Estimates for ideal, clean interfaces

[estimated r2SCAN+rVV10] SiC(110) [F4̄3m]/orthorhombic LaLuO₃(001) interface: W_sep = 2.47 J/m^2
[estimated r2SCAN+rVV10] hexagonal ZnO(0001)B/cubic Rb₂S(111) interface: W_sep = 1.5 J/m^2
[estimated r2SCAN+rVV10] Pmmn Cu3Al(100) on P-3m1 Er2O2Se(0001) (remark: this method failed a lab check: work of separation): W_sep = 1.13 J/m^2
[estimated r2SCAN+rVV10] tetragonal Sn(101)/cubic PrB₆(111) interface: W_sep = 0.99 J/m^2